Machine-learning estimates, not calculations

Bi(0001) [R-3m] on a TmOI(001) [P4/nmm] substrate by estimated r²SCAN+rVV10 (remark: this method failed a lab check: work of separation) → work of separation per unit area 0.3 J/m2
NiO(100) [Fm-3m] on a NaI(100) [Fm-3m] substrate by estimated r²SCAN+rVV10 → work of separation per unit area 0.38 J/m2
Pbcn Mo2C(111) on P63/mmc Ti2AlN(0001) by estimated r²SCAN+rVV10 → work of separation per unit area 4.68 J/m2
NbC(100) [Fm-3m] on a BiF3(010) [Pnma] substrate by estimated r²SCAN+rVV10 (remark: this method failed a lab check: work of separation) → work of separation per unit area 0.79 J/m2
C2/c Y2MoO6(100) on I-42d CuBSe2(101) by estimated r²SCAN+rVV10 → work of separation per unit area 0.85 J/m2
TaB2(10-12) [P6/mmm] on a Mo(100) [Im-3m] substrate by estimated r²SCAN+rVV10 → work of separation per unit area 5.83 J/m2
BAs(111)B [F-43m] on a Li2S(111) [Fm-3m] substrate by estimated r²SCAN+rVV10 → work of separation per unit area 0.49 J/m2
YGe(010) [Cmcm] on a CoSi2(111) [Fm-3m] substrate by estimated r²SCAN+rVV10 → work of separation per unit area 2.37 J/m2
TaN(10-10) [P-62m] on an Al(111) [Fm-3m] substrate by estimated r²SCAN+rVV10 → work of separation per unit area 3.31 J/m2
ScB2(11-20) [P6/mmm] on a Nb5N6(10-12) [P63/mcm] substrate by estimated r²SCAN+rVV10 → work of separation per unit area 3.27 J/m2
Ho(10-11) [P63/mmc] on a NbB2(0001) [P6/mmm] substrate by estimated r²SCAN+rVV10 → work of separation per unit area 4.26 J/m2
Ru7B3(0001) [P63mc] on an AlP(111)A [F-43m] substrate by estimated r²SCAN+rVV10 (remark: this method failed a lab check: work of separation) → work of separation per unit area 3.72 J/m2